Estimated by a model fitted to DFT

| Compound | Functional | Remark | W_sep [J m-2] |
|---|---|---|---|
| film of cubic SrTl(110) on cubic yttrium sesquicarbide (100) | ML-r²SCAN+rVV10 | - | 1.34 |
| P6222 TaGe2(0001) on Pm-3m CuAu3(111) | ML-r²SCAN+rVV10 | - | 2.55 |
| film of rhombohedral bismuth(0001) on tetragonal lanthanum oxytelluride (101) | ML-r²SCAN+rVV10 | this method failed a lab check: work of separation | 0.4 |
| film of cubic iron rhodium (110) on orthorhombic strontium hafnate (001) | ML-r²SCAN+rVV10 | this method failed a lab check: work of separation | 1.73 |
| film of cubic barium stannate (110) on tetragonal cadmium silicon arsenide (101) | ML-r²SCAN+rVV10 | - | 0.73 |
| film of cubic YIr2(110) on cubic lanthanum hafnate (110) | ML-r²SCAN+rVV10 | this method failed a lab check: work of separation | 1.25 |
| Fm-3m La(111) on P4/mmm CuAu(101) | ML-r²SCAN+rVV10 | - | 2.76 |
| Y(0001) on NbB(111) (CrB structure) | ML-r²SCAN+rVV10 | this method has passed no lab check, and failed one on pairs that react | 3.27 |
| Pnma IrSi(010) on P63/mmc Tm(10-11) | ML-r²SCAN+rVV10 | - | 4.06 |
| Pnma Ir3Si4(100) on Cmcm ZrSi2(010) | ML-r²SCAN+rVV10 | - | 3.83 |
| film of hexagonal technetium(10-11) on tetragonal Zr3GeO8(001) | ML-r²SCAN+rVV10 | this method failed a lab check: work of separation | 2.08 |
| film of hexagonal Nb2AlC(0001) on tetragonal calcium tungstate (101) | ML-r²SCAN+rVV10 | this method failed a lab check: work of separation | 1.62 |
| film of hexagonal aluminum diboride (0001) on rhombohedral RbSmS2(0001) | ML-r²SCAN+rVV10 | this method failed a lab check: work of separation | 0.32 |
| film of tetragonal scandium phosphate (100) on tetragonal copper cadmium tin sulfide (103) | ML-r²SCAN+rVV10 | - | 0.31 |
| film of tetragonal copper(I) sulfide (100) on cubic germanium(110) | ML-r²SCAN+rVV10 | - | 0.91 |
| I41md NbP(101) on P-6m2 MoP(10-11) | ML-r²SCAN+rVV10 | - | 3.34 |